Surrogate-model predictions

estimated HSE06 run on 4H-SiC, substitutional Pd on the Si sublattice paired with a V_Si vacancy (remark: shallow levels aren't counted) finished: +1/0 ionization level above the VBM = 0.34 eV
ML-HSE06 run on wurtzite GaN, nearest-neighbor pair of tin in place of one gallium atom and barium substituting for gallium (remark: shallow levels aren't counted) finished: ε(+2/+1) referenced to the valence band edge = 0.22 eV
estimated HSE06 run on monoclinic ZrO2, La on Zr's site next to Si on O's site (remark: shallow levels aren't counted) finished: position of the -2/-3 level above the VBM = 3.82 eV
ML-HSE06 run on CaF2 [Fm-3m], Be_Ca-V_Ca complex (remark: shallow levels aren't counted) finished: position of the -2/-3 level above the VBM = 9.41 eV
estimated HSE06 run on zinc-blende AlAs [F-43m], S on the As site beside a F atom occupying an As site (remark: shallow levels aren't counted) finished: E(+3/+1) − E_VBM = 0.52 eV
ML-predicted HSE06 run on β-Ga2O3, Mg on the Ga sublattice in the first coordination shell of a single Sr atom replacing Ga (remark: shallow levels aren't counted) finished: transition level above valence band (-1/-2) = 1.54 eV
ML-predicted HSE06 run on C [Fd-3m], extra, interstitial manganese atom beside beryllium on the carbon site (remark: shallow levels aren't counted) finished: ε(+1/0) referenced to the valence band edge = 2.5 eV
ML-predicted HSE06 run on Hf0.5Zr0.5O2 in hafnia's polar orthorhombic form, with Hf and Zr in alternate (001) planes, nearest-neighbour configuration of a vacancy left by a missing Zr atom and Be substituting for Zr (remark: shallow levels aren't counted) finished: ε(-4/-6) − E_V = 2.46 eV
ML-predicted HSE06 run on polar orthorhombic HfO2, B on Hf's site next to interstitial H (remark: shallow levels aren't counted) finished: (+2/+1) level measured from the valence band maximum = 0.71 eV
surrogate HSE06 run on crystalline InGaZnO4, with Ga and Zn ordered in rows, nearest-neighbour configuration of Y substituting for In and the La_Ga substitutional defect (remark: shallow levels aren't counted) finished: transition level above valence band (+1/0) = 0.32 eV
ML-HSE06 run on rhombohedral LaAlO3, substitutional silver on the lanthanum sublattice next to zinc substituting for aluminum (remark: shallow levels aren't counted) finished: (-2/-3) level measured from the valence band maximum = 1.37 eV
ML-HSE06 run on fluorite CeO2, Si substituting for O paired with Ta at a site normally held by Ce at nearest-neighbour distance (remark: shallow levels aren't counted) finished: ε(0/-1) − E_V = 2.67 eV